Machine-learning estimates, not calculations

## HfO2, Ba_Hf-V_Hf pair carrying total charge -6, polar orthorhombic
ML-r2SCAN results
rate-limiting migration barrier: 3.05 eV

## cubic Y2O3, Se on the O sublattice immediately neighbouring substitutional Mg on the Y site
surrogate HSE06 results
remark: shallow levels aren't counted
transition level for +3/+1 relative to the VBM: 1.17 eV

## 4H-SiC, nearest-neighbour configuration of the La_Si substitutional defect and Cl at a site normally held by C
estimated HSE06 results
remark: shallow levels aren't counted
charge transition level (+1/0) below the conduction band minimum: 0.63 eV

## rutile TiO2, one S atom in place of a host O atom directly beside a single F atom replacing O
estimated HSE06 results
remark: shallow levels aren't counted
position of the +1/0 level above the VBM: 3.16 eV